CaTiGe3O9 in R-3
functional: ML-DFT (r2SCAN)
clamped-ion permittivity ε_∞ computed with the r2SCAN functional: 4.0

GeSiS4 in I-4
functional: ML-r2SCANh
ion-clamped dielectric constant: 5.0

Cu2MoSe4 in I-42m
functional: ML-r2SCAN and r2SCAN+rVV10
ion-clamped dielectric constant: 8

Sr9O2F14 in P-3
functional: ML-hybrid DFT (HSE06)
ion-clamped dielectric constant: 2.2

FrNaTiO3 in C2/c
functional: ML-DFT (r2SCAN)
ion-clamped dielectric constant: 3.4

K5VO(GeO4)2 in Ibam
functional: ML-hybrid DFT (HSE06)
ion-clamped dielectric constant: 2.6

Cu2MgSiTe2S2 in C2
functional: ML-DFT (r2SCAN)
clamped-ion permittivity ε_∞ computed with the r2SCAN functional: 7.7

Mg2InTaO6 in R3
functional: ML-hybrid DFT (HSE06)
ion-clamped dielectric constant: 3.8

Sr2V2O7 (strontium pyrovanadate) in P-1
functional: ML-hybrid DFT (HSE06)
ion-clamped dielectric constant: 3.3

Fe2MoO6 in Aea2
functional: ML-hybrid DFT (HSE06)
ion-clamped dielectric constant: 4.5

CuMgPdO4 in Imma
functional: ML-hybrid DFT (HSE06)
ion-clamped dielectric constant: 5.3

Be2SnSiN4 in I-4
functional: ML-DFT (r2SCAN)
ion-clamped dielectric constant: 5.1

KMgBe3F9 in Pnna
functional: ML-hybrid DFT (HSE06)
ion-clamped dielectric constant: 1.9

Ba2SrCuCr2F14 in C2/c
functional: ML-r2SCAN+U and HSE06
ion-clamped dielectric constant: 2.4

BaCa3H6F2 in P-3m1
functional: ML-hybrid DFT (HSE06)
ion-clamped dielectric constant: 3.4

Sr3Sc2TeO9 in P63mc
functional: ML-DFT (r2SCAN)
ion-clamped dielectric constant: 3.8

NiIn3O6 in P-31m
functional: ML-r2SCAN+U and HSE06
ion-clamped dielectric constant: 5.0

LiAs(PO4)2 in P2/m
functional: ML-hybrid DFT (HSE06)
ion-clamped dielectric constant: 2.8

ZrV4In3O16 in P2
functional: ML-HSE06, on the structure from r2SCAN+U
ion-clamped dielectric constant: 4.8

LiSiSO2 in I-4
functional: ML-DFT (r2SCAN)
ion-clamped dielectric constant: 2.9

CuZn2AlS4 in I-42m
functional: ML-r2SCANh
ion-clamped dielectric constant: 5.4

Zn5Tl3Al2As5S5 in Pmm2
functional: ML-DFT (r2SCAN)
clamped-ion permittivity ε_∞ computed with the r2SCAN functional: 9

K2AgNbPo4 in Fddd
functional: ML-DFT (r2SCAN)
clamped-ion permittivity ε_∞ computed with the r2SCAN functional: 7.4

PbUV2O9 in P21/c
functional: ML-DFT (r2SCAN)
ion-clamped dielectric constant: 4.3

BaSrYTaO6 in Pc
functional: ML-DFT (r2SCAN)
ion-clamped dielectric constant: 4.2

C13H8Br2O in Ccc2
functional: ML-r2SCAN+rVV10 and HSE06
ion-clamped dielectric constant: 3.2

Sr4OF6 in P42/nmc
functional: ML-DFT (r2SCAN)
ion-clamped dielectric constant: 2.3

Cu2ZnPdO4 in Cmmm
functional: ML-hybrid DFT (HSE06)
ion-clamped dielectric constant: 6.1

wurtz-stannite Ag2CdGeS4
functional: ML-DFT (r2SCAN)
ion-clamped dielectric constant: 6.3

Cs3In2Sb3 in Cmcm
functional: ML-hybrid DFT (HSE06)
ion-clamped dielectric constant: 9

LuSi3BO9 in C2
functional: ML-DFT (r2SCAN)
ion-clamped dielectric constant: 2.7

AgYTeS in P63mc
functional: ML-hybrid DFT (HSE06)
ion-clamped dielectric constant: 7.2